Rough figures, taken from calculations and perturbed at random

* Hf0.5Zr0.5O2 in hafnia's polar orthorhombic form, with Hf and Zr in alternate (001) planes, Al on Hf's site next to a vacancy of O: approximate HSE06 E(-1/-3) − E_VBM 5.3 eV
* α-Al2O3, Mg_Al-N_O complex: approximate HSE06 (remark: Mg_Al–N_O(+4) can rearrange into a lower defect; Mg_Al–N_O(+4) may not be converged) position of the +4/+3 level above the VBM -0.21 eV